(0001) Bi1 O6 Pd1 Sb1 surface in P-31c, #163, from the bulk band edges
functional: ML-DFT-HSE06
ionization energy: 5.89 eV

CaCuGe3 in Cmmm, (010) surface
functional: ML-DFT-r2SCAN
r²SCAN adsorption energy of F: -1.81 eV